A machine-learned model estimated all of the following values to approximate the stated functional; they are not calculations or measurements. Some random noise has been added.

Based on ML-predicted HSE06, the binding energy of the added interstitial for Cu at an interstitial site bound to a cluster of two Se substituted next to a vacancy in Si-I (remark: all defects neutral) is estimated at 2.6 eV.
Q: What is the ML-predicted HSE06 binding energy (positive if they attract) (between neutral defects) for Sr on Si's site next to interstitial Ta in diamond cubic Si (Fd-3m)? A: about 2.5 eV.
Method: ML-predicted HSE06; property: neutral-interstitial binding energy; structure: one C atom in an interstitial position attached to a vacancy with four In on neighbouring lattice sites in diamond cubic Si; value: 1.5 eV.
We report the ML-predicted HSE06 pair binding energy (neutral defects, positive if bound) for Fe on Si's site next to interstitial Ni in diamond cubic Si (Fd-3m) as 1.7 eV.
Based on ML-predicted HSE06, the total binding energy (neutral cluster relative to all its separate neutral parts, positive if bound) for the vacancy-dopant cluster Te2Ga2V in germanium is estimated at 5.91 eV.
When a substitutional Ag atom complexed with an interstitial N atom in silicon-I is treated with ML-predicted HSE06, the Eb for neutral pair from neutral constituents (energy cost of separating the pair) is 1.1 eV.
